Estimated by a model fitted to DFT

orthorhombic hafnium dioxide (Pca2₁), Ta(Hf)–Mn(Hf) complex
functional: estimated hybrid DFT (HSE06)
remark: shallow levels aren't counted
transition level above valence band (-2/-3): 5.11 eV